Machine-learning estimates, not calculations

compound	method	remark	work of separation per unit area [J m-2]
P63/mmc Sm(0001) on I4/mmm TiGa3(001)	estimated r²SCAN+rVV10	-	2.83
Pm-3m AuZn(100) on P63/mmc Mg(10-10)	estimated r²SCAN+rVV10	-	2.43
cubic Ta(110) on a trigonal AlPO4(0001) substrate	estimated r²SCAN+rVV10	this method failed a lab check: work of separation	1.98
cubic Ca3SnO(100) on a hexagonal AlN(10-10) substrate	estimated r²SCAN+rVV10	-	1.74
Im-3m W(100) on P63mc BeO(11-20)	estimated r²SCAN+rVV10	this method failed a lab check: work of separation	2.29
cubic ZnS(100) on a tetragonal BiOF(001) substrate	estimated r²SCAN+rVV10	-	0.64
tetragonal V3S(110) on a cubic Ta(110) substrate	estimated r²SCAN+rVV10	-	4.08
orthorhombic V3B4(001) on a rhombohedral HgIn(01-12) substrate	estimated r²SCAN+rVV10	-	2.92
hexagonal YCu5(0001) on a tetragonal BaSe3(100) substrate	estimated r²SCAN+rVV10	this method failed a lab check: work of separation	2.72
Pm-3m YZn(111) on Pnma Ni3B(010)	estimated r²SCAN+rVV10	-	4.32
Pm-3m TmAu(111) on I4/mmm NbPd3(101)	estimated r²SCAN+rVV10	-	3.59
P63/mmc TiSe(10-10) on Cmmm Nb5B6(010)	estimated r²SCAN+rVV10	-	2.6
cubic PmPo(100) on a cubic Co2MnSn(100) substrate	estimated r²SCAN+rVV10	-	2.44
cubic Co2MnSi(111) on a tetragonal ZrH2(101) substrate	estimated r²SCAN+rVV10	-	3.14
monoclinic Bi2O3(010) on an orthorhombic FeP2(001) substrate	estimated r²SCAN+rVV10	-	0.86
Cmcm BaPd(111) on Cmcm Pd3S(110)	estimated r²SCAN+rVV10	-	2.38